Estimated by a model fitted to DFT

| crystal | theory | remark | result |
|---|---|---|---|
| P-421c Pd4S(100) on P63/m Nb3Te4(10-10) | estimated r²SCAN+rVV10 | - | work per unit area to separate the interface into two free surfaces 2 J m⁻² |
| triclinic HfZrO₄ (001) [baddeleyite (001)] with a BiGaO₃ (001) overlayer | estimated r²SCAN+rVV10 | - | work per unit area to separate the interface into two free surfaces 2.2 J m⁻² |
| TiO (20-1) with a Ta (110) overlayer | estimated r²SCAN+rVV10 | - | work per unit area to separate the interface into two free surfaces 3.1 J m⁻² |
| P6222 NbGe2(10-10) on Pnma SrGd2O4(001) | estimated r²SCAN+rVV10 | this method failed a lab check: work of separation | work per unit area to separate the interface into two free surfaces 1.6 J m⁻² |
| Ir (111) on corundum-type Al₂O₃ (11−20) | estimated r²SCAN+rVV10 | this method failed a lab check: a work of adhesion's change between two substrates | reversible work per unit area to separate the interface into two free surfaces 1.3 J m⁻² |
| Rh(111) on HfGeO4(001) (scheelite structure) | estimated r²SCAN+rVV10 | this method failed a lab check: a work of adhesion's change between two substrates | reversible work per unit area to separate the interface into two free surfaces 1.3 J m⁻² |
| CuPd (110) on MoC (10−11) | estimated r²SCAN+rVV10 | this method has passed no lab check, and failed one on pairs that react | reversible work per unit area to separate the interface into two free surfaces 3.5 J m⁻² |
| cubic PbTiO₃ (100) with a hexagonal CuAlO₂ (10-10) overlayer | estimated r²SCAN+rVV10 | - | work per unit area to separate the interface into two free surfaces 1 J m⁻² |